These calculated values have been blurred a little, so none is exact.

Density functional theory with approximate r2SCAN with HSE06 band edges puts the electron barrier for a nickel monoaluminide/aluminum arsenide (001) Schottky junction (remark: this method failed a lab check: a barrier's change between two contacts on one III–V crystal; this method failed a lab check: a barrier's change between two nitrides or other such compounds on Si or Ge) at 1.10 eV.
Within approximate r2SCAN, the vacancy formation energy for diffusion of Al-site Zn via Al vacancies in fcc Al comes to about 1.01 eV.
As for Sn_Ge or Sn_Si at the Si0.5Ge0.5/Ge(001) heterointerface (1.55×10¹⁴ atoms/cm²) (remark: the alloy is an ordered stand-in), the shift of the band offsets (Si0.5Ge0.5 less Ge) with approximate HSE06 comes out at 0.0 eV.
The short answer is that the approximate r2SCAN+rVV10 with HSE06 band edges valence offset (film less substrate) for AlGaAs2(112) (P-4m2) [zincblende (110)] on top of HgCdTe2(100) (P-4m2) [zincblende (110)] is about -0.2 eV.
Q: What is the approximate HSE06 migration barrier (in all three dimensions) for In_i migration in zinc blende CdTe (q = +3) (remark: In r2SCAN a form with the displaced host atom further from the guest, or the host further rearranged, lies up to 0.6 eV below the lowest compact form)? A: about 1.0 eV.
Using approximate r2SCAN+rVV10 with HSE06 band edges, we find that the hole barrier from the lower sheet into the upper for monolayer PbBi2Te4 stacked on monolayer bismuth tellurobromide (remark: this method failed a lab check: barrier for holes) is about -1.0 eV.
At the approximate HSE06 level, the binding energy (positive if they attract) (between neutral defects) for C_i–B_Si in 4H-SiC is about 4.60 eV.
For LaOBr on WSe2 (remark: this method failed a lab check: barrier for holes), the hole barrier from the lower sheet into the upper at the approximate r2SCAN+rVV10 with HSE06 band edges level of theory is about 3.02 eV.
For H_i–V_O in theta-Al2O3 (C2/m), the metastable transition level above valence band (0/-1) expected from approximate r2SCAN is 4.5 eV.
The table lists the approximate r2SCAN lowest energy found relative to the nearest pair (charge -2, 4.65 Å apart) for V_La–F_O in rhombohedral perovskite LaAlO3 as 0.30 eV.
The approximate HSE06 number for the shift of the band offsets (In0.5Al0.5P less In0.5Ga0.5P) of O substituting for P at the In0.5Al0.5P/In0.5Ga0.5P(001) heterointerface (1.55×10¹⁴ atoms/cm²) is about -0.01 eV.
The approximate HSE06 prediction for the segregation energy (from the interior of In0.25Ga0.75As) of Se in place of As at the interface of In0.25Ga0.75As on GaAs(001) (1.56×10¹⁴ per cm²) is about 0.05 eV.
Estimated valence offset (film less substrate) for magnesium germanium nitride (010) (Pna21) on top of calcium monophosphide (10-10) (P-62m) (approximate r2SCAN+rVV10 with HSE06 band edges): about -1.76 eV.
Result for Zn in place of Ge or Si at the interface of Si0.75Ge0.25 on Si(110) (1.19×10¹⁴ per cm²) (remark: the alloy is an ordered stand-in), approximate r2SCAN level, energy relative to the main interface site (in place of Si, in the interior of Si): 0.26 eV.
The value we adopt for the approximate HSE06 binding energy (positive if they attract) (v_La(0) + H_i(+1) → v_La–H_i(+1)) of H_i–V_La in hexagonal La2O3 (remark: the host may rearrange around v_La–H_i(+1); the host may rearrange around v_La(0)) is 1.3 eV.
This section concerns Zn migration by the vacancy mechanism in AlN (P63mc, wurtzite, on Al's site, paired with a vacancy of Al, charge -4) (remark: The guest and the vacancy have formal charges of one sign, so they may repel, and be kept together only by the definition), whose top of the highest hop in which the guest moves in approximate HSE06 is 1.1 eV.
